Surrogate-model predictions

Within ML-predicted HSE06, a nearest-neighbor Fe_Al–Si_N pair in wurtzite AlN is found to have a binding energy (positive if they attract) (Fe_Al(0) + Si_N(-1) → Fe_Al–Si_N(-1)) of 0.86 eV.
A nearest-neighbor B_N–F_i pair in h-BN was studied in ML-HSE06, where its binding energy (positive if they attract) (between neutral defects) equals 3.16 eV.
Mg on Ga's site next to Mo on Ga's site in β-Ga2O3 in C2/m was studied in ML-HSE06, where its binding energy (positive if they attract) (Mg_Ga(-1) + Mo_Ga(+1) → Mg_Ga–Mo_Ga(0)) equals 0.48 eV.
A nearest-neighbor W_Ga–W_Ga pair in wurtzite GaN in P63mc was studied in ML-estimated HSE06, where its binding energy (positive if they attract) (W_Ga(+2) + W_Ga(+3) → W_Ga–W_Ga(+5)) equals -2.36 eV.